Neither calculated nor measured, every value below is a machine-learned model's estimate of what the named method would find. Some random noise has been added.

The predicted segregation energy (best interface site versus semiconductor bulk, negative values favour pile-up) for one ruthenium atom in an interstitial position at the interface of Si(100) with an overlayer of Gd (remark: an idealized interface), using ML-DFT-r2SCAN, is -2.98 eV.
Result for a substitutional indium atom at an interface site in the ZrSi2/Ge(100) stack (remark: an idealized interface), ML-DFT-r2SCAN level, interface segregation energy (referenced to the dopant inside the semiconductor, negative if the best interface site attracts it): about -0.95 eV.
The ML-DFT-r2SCAN prediction for the segregation energy (dopant energy at the best interface site minus that inside the semiconductor) of a single aluminum atom replacing Si at the Si(110) face beneath a layer of Pb (fcc) (remark: an idealized interface) is -0.9 eV.
Within the ML-DFT-r2SCAN approximation, the best-site segregation energy for the Re2P (relaxed from COD 9009204)/Si(100) interface with tellurium occupying one Si site (remark: an idealized interface) takes the value about -1.6 eV.
For interstitial platinum at the interface of CuTe on Si(110) (remark: an idealized interface), the interfacial segregation energy (energy at the preferred interface site, taking the semiconductor interior as zero) expected from ML-DFT-r2SCAN is about -1.95 eV.
For the interface segregation energy (referenced to the dopant inside the semiconductor, negative if the best interface site attracts it) of interstitial hydrogen at an interface site in the Rh/SiGe(100) stack (remark: an idealized interface), ML-DFT-r2SCAN yields -1.2 eV.
With ML-DFT-r2SCAN, the dopant segregation energy (positive if the dopant prefers the semiconductor interior to every interface site) for a single gold interstitial at the interface between Ti and Si(100) (remark: an idealized interface) is about -2.9 eV.
For an extra ruthenium atom between lattice sites at the boundary between Si(100) and a film of V2B3 (remark: an idealized interface), the bulk-to-interface transfer energy (dopant energy at the best interface site minus that in the semiconductor) expected from ML-DFT-r2SCAN is -2.8 eV.
Applied to scandium at an interstitial site at the interface between Hf5Sn3 and Ge(100) (remark: an idealized interface), ML-DFT-r2SCAN gives the interface segregation energy (lowest-energy interface site minus semiconductor bulk site) as about -2.5 eV.
The ML-DFT-r2SCAN functional places the segregation energy (minimum dopant energy over interface sites minus its energy within the semiconductor) for a substitutional bismuth atom at the interface that Ge(111) forms with WC (remark: an idealized interface) at -1.1 eV.
Checked the ML-DFT-r2SCAN dopant segregation energy for an interstitial tungsten atom sitting between the TaPt2 film and the Si(100) surface (remark: an idealized interface) and got -2.04 eV.
The ML-DFT-r2SCAN data give the segregation energy per dopant atom for NbIr (relaxed from COD 2310164) on SiGe(100) with zinc on a host lattice site at the interface (remark: an idealized interface) as -1.05 eV.
